Estimates, from a fitted model

For each compound: ML-estimated Debye temperature Θ_D [K]; ML-estimated hardness H [GPa]
In6Ni 178 1.4
Nb6Ru6C 387 9
Ca3Ru4Si4 351 7.8
Sb3Pd5 194 2.9
SiNiS3 295 3.5
CeV6Ir6 (P6/mmm) 322 8
Zr2ReB2 503 21
Rh0.918Pd0.162Ge 336 6.7